Values estimated by a neural network for real and hypothetical materials (not simulated directly)

Q: What does ML-r2SCAN give for SrZnI6 (P-1)?
A: The net magnetic moment is 0.000 μB/atom.

Task: estimate the ML-r2SCAN result for YSe (Fm-3m).
Answer: net magnetic moment 0.000 μB/atom

Q: What does ML-r²SCAN0 give for Ca8Cu2O9 (C2/m)?
A: The net magnetic moment is 0.000 μB/atom.

Q: What does ML-r2SCAN give for Y8InCo7Tc (Fmmm)?
A: The net magnetic moment is 0.036 μB/atom.

Task: estimate the ML-r2SCAN result for Hf2VZn2 (P4/mbm).
Answer: net magnetic moment 0.001 μB/atom

Task: estimate the ML-HSE06 result for MoIn₂Be₃O₉ (P3̄m1).
Answer: net magnetic moment 0.000 μB/atom

Task: estimate the ML-r2SCAN result for Sr3La2Si3 (Pbam).
Answer: net magnetic moment 0.001 μB/atom

Q: What does ML-r²SCAN+rVV10 give for BiKGe (Pnma)?
A: The net magnetic moment is 0.000 μB/atom.

Task: estimate the ML-HSE06 result for Ruddlesden–Popper Ti₃Sr₄O₁₀.
Answer: net magnetic moment 0.000 μB/atom

Q: What does ML-r2SCAN give for Ni₅O₃ (R3̄m)?
A: The net magnetic moment is 0.001 μB/atom.

Task: estimate the ML-r²SCAN+U result for Be₂RhO₆Se (C2/c).
Answer: net magnetic moment 0.001 μB/atom

Task: estimate the ML-r2SCAN result for PdGe53 (F-43m).
Answer: net magnetic moment 0.000 μB/atom